Estimated by a model fitted to DFT

ML-estimated r2SCAN+rVV10 run on orthorhombic Co2Si(001) on tetragonal CsAuCl3(001) (remark: this method failed a lab check: work of separation) finished: interfacial work of separation = 0.4 J/m2
ML-estimated r2SCAN+rVV10 run on Cmcm Fe3Al2Si4(010) on Pnnm Zr2Se(110) finished: interfacial work of separation = 3.4 J/m2
ML-estimated r2SCAN+rVV10 run on L12 HfIr3(110) on cubic Co2MnSi(110) finished: interfacial work of separation = 5.2 J/m2
ML-estimated r2SCAN+rVV10 run on Ti-terminated Ti3AlC2(0001)–CuPd(110) interface (remark: this method has passed no lab check, and failed one on pairs that react) finished: interfacial work of separation = 4.7 J/m2
ML-estimated r2SCAN+rVV10 run on I4/mmm HfH2(101) on P63/mmc V2GaC(0001) finished: interfacial work of separation = 3.5 J/m2
ML-estimated r2SCAN+rVV10 run on hexagonal PbI2(0001) on monoclinic VS4(11-1) finished: interfacial work of separation = 0.2 J/m2
ML-estimated r2SCAN+rVV10 run on tetragonal PdHg(111) on SiC(100) [F-43m] (remark: this method failed a lab check: work of separation) finished: interfacial work of separation = 3.8 J/m2
ML-estimated r2SCAN+rVV10 run on hexagonal NiSb(0001) on hexagonal Hf(10-10) finished: interfacial work of separation = 3.9 J/m2
ML-estimated r2SCAN+rVV10 run on Rh(111) on B-ended Ta2B(001) (CuAl2 structure) (remark: this method has passed no lab check, and failed one on pairs that react) finished: interfacial work of separation = 5.3 J/m2
ML-estimated r2SCAN+rVV10 run on orthorhombic Nb5B6(010) on trigonal Sc2C(01-11) finished: interfacial work of separation = 4.3 J/m2
ML-estimated r2SCAN+rVV10 run on orthorhombic Zr3AlN(001) on trigonal IrGe4(10-11) finished: interfacial work of separation = 3 J/m2
ML-estimated r2SCAN+rVV10 run on rhombohedral CaCN2(01-12) on monoclinic SrNb2O6(010) finished: interfacial work of separation = 0.8 J/m2
ML-estimated r2SCAN+rVV10 run on Ga(010) on YF3(001) (β-YF3 structure) (remark: this method failed a lab check: a work of adhesion's change between two substrates) finished: interfacial work of separation = 0.4 J/m2
ML-estimated r2SCAN+rVV10 run on hexagonal Pt2Si3(10-10) on face-centered cubic Ag(100) finished: interfacial work of separation = 2 J/m2
ML-estimated r2SCAN+rVV10 run on C-type Lu2O3(110) on cubic C(110) finished: interfacial work of separation = 1.5 J/m2
ML-estimated r2SCAN+rVV10 run on tetragonal Ta2Se(001) on tetragonal BaS3(100) (remark: this method failed a lab check: work of separation) finished: interfacial work of separation = 0.4 J/m2